Estimated by a model fitted to DFT

Within estimated r2SCAN+rVV10, Li3Sb(100) deposited on Ca4Al6O13(100) is found to have an ideal work of separation (W_sep) of 1.3 J/m².
BaNb4O6(001) deposited on PtS2(0001) was studied in estimated r2SCAN+rVV10 (remark: this method failed a lab check: work of separation), where its ideal work of separation (W_sep) equals 1 J/m².
CoPt(101) deposited on β-W(111) was studied in estimated r2SCAN+rVV10, where its ideal work of separation (W_sep) equals 5 J/m².
Within estimated r2SCAN+rVV10, Pm-3m TmIn3(100) on C2/m CuNbO3(110) (remark: this method failed a lab check: work of separation) is found to have an ideal work of separation (W_sep) of 1.9 J/m².
Within estimated r2SCAN+rVV10, Mo3Ge(100) deposited on Pt2Ge(10-11) is found to have an ideal work of separation (W_sep) of 4 J/m².
Ir(111) deposited on Mg3P2O8(011) was studied in estimated r2SCAN+rVV10 (remark: this method failed a lab check: work of separation), where its ideal work of separation (W_sep) equals 0.7 J/m².
Within estimated r2SCAN+rVV10, Pm-3m TiRu(100) on P4/nmm TaMoN(001) is found to have an ideal work of separation (W_sep) of 4.2 J/m².
Within estimated r2SCAN+rVV10, P6/mmm LaCu2(0001) on Pm-3n W(111) is found to have an ideal work of separation (W_sep) of 4.7 J/m².